compound; functional; remark; hole barrier from the first layer into the second [eV]
Zn0.1875Mg0.8125S/Zn0.0625Mg0.9375S on GaAs(001); ML-HSE06+SOC; this method failed a lab check; 0.15
interface of Si1−xGex (x = 0.6875) with Si1−xGex (x = 0.96875), coherently strained to (001)-oriented Si0.21875Ge0.78125; ML-HSE06+SOC; this method failed a lab check; -0.26
interface of Hg0.375Zn0.3125Mg0.3125S0.4375Se0.3125Te0.25 with Zn0.625Cd0.3125Mg0.0625Se, coherently strained to (001)-oriented ZnTe; ML-HSE06+SOC; this method failed a lab check; 0.13
interface of Ge1−xSnx (x = 0.09375) with Si, coherently strained to (110)-oriented GaAs; ML-HSE06+SOC; this method failed a lab check; 0.81